Estimated by a model fitted to DFT

K(110) on VN(110) (rock salt structure) by estimated r²SCAN+rVV10 (remark: this method has passed no lab check, and failed one on pairs that react) → work of separation 1.12 J/m²
monoclinic Co2Al9(001)/fcc Al(100) junction by estimated r²SCAN+rVV10 → work of separation 3.18 J/m²
α-MoGe2(001)/body-centered tetragonal In(001) junction by estimated r²SCAN+rVV10 → work of separation 2.34 J/m²
P63/mmc Ti3SiC2(0001) on P4/mmm MnPd(001) by estimated r²SCAN+rVV10 → work of separation 3.98 J/m²
P-3m1 Cs2PtC2(10-10) on F-43m SiGe(110) by estimated r²SCAN+rVV10 → work of separation 0.49 J/m²
P63/mcm Sc5Ge3(0001) on R-3 MgTiO3(0001) by estimated r²SCAN+rVV10 (remark: this method failed a lab check: work of separation) → work of separation 1.98 J/m²
Cmc21 Gd3GaO6(110) on R-3c LaAlO3(01-12) by estimated r²SCAN+rVV10 → work of separation 1.79 J/m²
orthorhombic Fe3Al2Si4(001)/L-Mg2NF(101) junction by estimated r²SCAN+rVV10 (remark: this method failed a lab check: work of separation) → work of separation 1.47 J/m²
tetragonal PdHg(111)/rhombohedral KDyS2(0001) junction by estimated r²SCAN+rVV10 (remark: this method failed a lab check: work of separation) → work of separation 0.45 J/m²
R-3m Bi2Te2S(0001) on P63/mmc WS2(0001) by estimated r²SCAN+rVV10 → work of separation 0.26 J/m²
Ibam V6Si5(010) on I4/m Ti5Te4(110) by estimated r²SCAN+rVV10 → work of separation 1.58 J/m²
hexagonal Nb2AlC(0001)/cubic ScSe(100) junction by estimated r²SCAN+rVV10 → work of separation 2.4 J/m²